Crystal  Space group  Case  Theory  Remark  Result
La0.5Y0.5Al0.25Ga0.75O3/KTa0.75Nb0.25O3 on PbTiO3(001)  -  -  an ML model of a dielectric-dependent hybrid + spin-orbit coupling  this method failed a lab check  electron barrier from the first layer into the second -2.67 eV
Sc2HfC2(11-20)  P-3m1, no. 164  -  ML-r²SCAN  -  work function 3.10 eV
CaLaMgNbO6  Cm  -  ML-HSE  -  electronic permittivity 4.12
crystalline Zr3Hf on amorphous HfSiO4 with 2 O/nm² between them  -  -  ML-r²SCAN  a learned potential made the glass  unrelaxed work of separation 2.72 J/m²
melt-quenched amorphous Ta0.51Ge0.49O2.25  -  -  ML-r2SCAN+rVV10  a learned potential made the glass  formation energy -2.43 eV/atom
film of WN (10-10) on Ge2As2Te5 (0001)  -  -  ML-r2SCAN+rVV10 with HSE06 band edges  this method failed a lab check  electron barrier 0.34 eV
CuLa on amorphous SiO2  -  -  ML-r²SCAN  a learned potential made the glass  unrelaxed work of separation 2.47 J/m²
Zr  P63/mmc, no. 194  scandium dissolved at low concentration  ML-r²SCAN  -  heat of solution from its element -0.02 eV